Predictions of a model fitted to DFT for known or invented materials:

SiOS [C2]
functional: ML-r²SCAN
compression modulus: 18.1 GPa

NiAl(110)/CoSn2(110)
functional: ML-r²SCAN+rVV10
remark: this method failed a lab check
ideal work of separation: 2.09 J m-2

Fe3Si contact on N-terminated diamond(110)
functional: ML-r²SCAN
interface energy per unit area: 5.07 J m-2

interface of BiAlO3 with LaGaO3 on a (001) YAl0.5Sc0.5O3 substrate
functional: an ML model of a dielectric-dependent hybrid with spin–orbit coupling
remark: this method failed a lab check
VBO (BiAlO3 − LaGaO3): 0.87 eV

CaMg2S3 [P-3m1], interstitial S
functional: ML-HSE
remark: further charges may be stable
(+1/0) level relative to the valence band maximum: 0.54 eV

sodium lithium cadmium arsenide Na2LiCd3As3 [P4/nmm]
functional: ML-r²SCAN
estimated E_g: 0.49 eV

BiLa3CaSr3O14 [Pmmm]
functional: ML-r²SCAN
valence-band hole effective mass: 2.90 m_e

CuFeAsI [P-42_1m]
functional: ML-r²SCAN+rVV10
estimated E_g: 0.11 eV

lanthanum aluminum telluride La3AlTe6 [Cmc2_1], (100) face
functional: ML-BEEF-vdW, on RPBE's structures
BEEF-vdW adsorption energy of CO: -0.39 eV

zinc difluoride [P4_2/mnm], Zn vacancy migration, ion charge: 2, path: the easiest
functional: ML-r²SCAN on a learned potential's paths
migration energy barrier: 0.80 eV

Pd2Sn2Ga2Mn6Y [P2_1]
functional: ML-r²SCAN
estimated E_g: 0.00 eV

(001)-oriented NbSb3O7 surface [P-1]
functional: ML-r²SCAN+U
VBM depth below vacuum: 5.98 eV

RbF(100)/TlBiS2(01-12) heterojunction
functional: ML-r²SCAN+rVV10 with HSE06 band edges
VBO (RbF − TlBiS2): -3.68 eV

CuAu(101) on La-ended La2SiO5(010) (X1 oxyorthosilicate structure)
functional: ML-r²SCAN+rVV10 with HSE06 band edges
Schottky barrier to the conduction band: 2.86 eV

Nb3RhSe8 homobilayer
functional: ML-r²SCAN+rVV10
remark: this method failed a lab check
W_sep: 0.356 J m-2

non-crystalline Ti0.56Ta0.4Bi0.04Ox
functional: ML-r²SCAN with HSE06's shift
remark: a learned potential made the glass; this method failed a lab check
estimated band gap energy by the Tauc method: 4.14 eV